Estimates, from a fitted model

Columns: ML-estimated bandgap [electron volts]; ML-estimated linear thermal expansion coefficient [×10⁻⁶ K⁻¹]; ML-estimated Young's modulus [gigapascals]
Mg0.4Ni0.6O: 4.12 11.4 250
FeSe4: 1.04 19.1 53
Cu1.85Zn1.1SnS3.485Se0.615: 1.42 9.8 75
Ta3Br8: 0.72 22.0 34
In0.3Ga0.82As0.7P0.18: 1.24 7.3 100
Li0.5Zn0.55Ge1.45Ga0.5N3: 3.36 5.9 220
K2AlAgBr6 (Fm-3m, no. 225): 3.77 30.8 19
Eu2Pb5O8 (Pmn21): 2.18 14.0 58